Surrogate-model predictions

At the estimated r2SCAN+rVV10 level, zirconium monosilicide (010) (Cmcm)/rhenium (0001) (P63/mmc) shows a work of separation of 4.45 J/m².
At the estimated r2SCAN+rVV10 level, Pd20Te7 (01-12) (R-3)/titanium trialuminide (001) (I4/mmm) shows a work of separation of 3.33 J/m².
According to estimated r2SCAN+rVV10, antimony trisulfide (101) (Pnma)/potassium hydride (100) (Fm-3m) has a work of separation of 0.38 J/m².
According to estimated r2SCAN+rVV10, NdZn (110) (Pm-3m)/magnesium cyanamide (11-20) (R-3m) (remark: this method failed a lab check: work of separation) has a work of separation of 1.11 J/m².
According to estimated r2SCAN+rVV10, LaCuO3 (10-14) (R-3c)/strontium metatantalate (100) (Pnma) (remark: this method failed a lab check: work of separation) has a work of separation of 2.31 J/m².
At the estimated r2SCAN+rVV10 level, krypton difluoride (101) (I4/mmm)/LaCuO2 (01-12) (R-3m) shows a work of separation of 2.19 J/m².
At the estimated r2SCAN+rVV10 level, P6/mmm AlB2(10-11) on Cmcm Pd3S(111) shows a work of separation of 3.03 J/m².
According to estimated r2SCAN+rVV10, Ti3AlN (100) (Pm-3m)/barium bromide (001) (Pnma) (remark: this method failed a lab check: work of separation) has a work of separation of 0.74 J/m².
At the estimated r2SCAN+rVV10 level, a niobium (110) coating on CuAl2-type ditantalum silicide (101) (remark: this method has passed no lab check, and failed one on pairs that react) shows a work of separation of 4.43 J/m².
According to estimated r2SCAN+rVV10, gold (111) (Fm-3m)/lithium hexafluorozirconate (20-21) (P-31m) (remark: this method failed a lab check: work of separation) has a work of separation of 0.21 J/m².
According to estimated r2SCAN+rVV10, zirconium (10-10) (P63/mmc)/pentaniobium trisilicide (100) (I4/mcm) has a work of separation of 3.96 J/m².
According to estimated r2SCAN+rVV10, niobium triselenide (001) (P21/m)/TiP2S6 (110) (Fdd2) (remark: this method failed a lab check: work of separation) has a work of separation of 0.32 J/m².
At the estimated r2SCAN+rVV10 level, TiGa3 (112) (I4/mmm)/strontium oxide (100) (Fm-3m) (remark: this method failed a lab check: work of separation) shows a work of separation of 1.22 J/m².
At the estimated r2SCAN+rVV10 level, magnesium (0001) (P63/mmc)/palladium diantimonide (111) (Pa-3) shows a work of separation of 2.26 J/m².
At the estimated r2SCAN+rVV10 level, Pm-3m VIr3(110) on I4/m Hf5Te4(100) shows a work of separation of 3.65 J/m².
At the estimated r2SCAN+rVV10 level, Pm-3m ZrIr3(110) on Fm-3m Pd(100) shows a work of separation of 4.56 J/m².
According to estimated r2SCAN+rVV10, titanium ditelluride (0001) (P-3m1)/ZrIr3 (111) (Pm-3m) has a work of separation of 1.75 J/m².
According to estimated r2SCAN+rVV10, niobium carbide (100) (Fm-3m)/terbium (0001) (P63/mmc) has a work of separation of 2.86 J/m².
At the estimated r2SCAN+rVV10 level, molybdenum digermanide (100) (Pnma)/Ti3AlC (110) (Pm-3m) shows a work of separation of 4.54 J/m².
At the estimated r2SCAN+rVV10 level, molybdenum dioxide (001) (P42/mnm)/hafnium oxide (001) (Pbca) (remark: this method failed a lab check: work of separation) shows a work of separation of 2.23 J/m².
At the estimated r2SCAN+rVV10 level, Pm-3m NdB6(111) on P-3m1 Ta2C(01-11) shows a work of separation of 2.84 J/m².
According to estimated r2SCAN+rVV10, potassium chloride (100) (Fm-3m)/zinc metavanadate (001) (C2/m) has a work of separation of 0.27 J/m².
At the estimated r2SCAN+rVV10 level, copper antimony disulfide (001) (Pnma)/silicon diselenide (110) (Ibam) shows a work of separation of 0.22 J/m².
According to estimated r2SCAN+rVV10, iron palladium (101) (P4/mmm)/indium bismuthide (102) (P4/nmm) has a work of separation of 1.76 J/m².
At the estimated r2SCAN+rVV10 level, PtCoO2 (01-12) (R-3m)/cobalt chromite (110) (Fd-3m) (remark: this method failed a lab check: work of separation) shows a work of separation of 1.64 J/m².
According to estimated r2SCAN+rVV10, tungsten (111) (Pm-3n)/CaMg2Bi2 (0001) (P-3m1) (remark: this method failed a lab check: work of separation) has a work of separation of 2.6 J/m².
According to estimated r2SCAN+rVV10, R-3m Ba2NF(0001) on F-43m InP(111)B has a work of separation of 0.71 J/m².
According to estimated r2SCAN+rVV10, hafnium silicate (101) (I41/amd)/selenium (10-10) (P3121) has a work of separation of 0.56 J/m².
According to estimated r2SCAN+rVV10, a barium (110) coating on lithiophosphate-type lithium phosphate (110) (remark: this method failed a lab check: a work of adhesion's change between two substrates) has a work of separation of 0.49 J/m².
According to estimated r2SCAN+rVV10, carbon (0001) (P63/mmc)/scandium oxysulfide (0001) (P63/mmc) (remark: this method failed a lab check: work of separation) has a work of separation of 0.31 J/m².
According to estimated r2SCAN+rVV10, niobium diboride (0001) (P6/mmm)/cadmium telluride (111)B (F-43m) (remark: this method failed a lab check: work of separation) has a work of separation of 2.67 J/m².
According to estimated r2SCAN+rVV10, diplatinum silicide (101) (I4/mmm)/HoTl (111) (Pm-3m) has a work of separation of 2.99 J/m².